Estimates, from a fitted model

For each compound: ML-estimated band gap [electronvolts]; ML-estimated formation enthalpy [eV/atom]
Cu2CdGe0.54Sn0.46Se4 1.07, -0.42
NaPO2 5.66, -2.23
RbHgSb0.75As0.25Se3 (P2_1/c, #14) 1.68, -0.57
BiOI0.8Br0.2 1.72, -1.02
GaNaS2 3.55, -1.18
CdNdCsSe3 (Cmcm, #63) 2.49, -1.56
Ag2EuGeSe4 1.76, -0.79
GaTb4SbO9 3.87, -3.19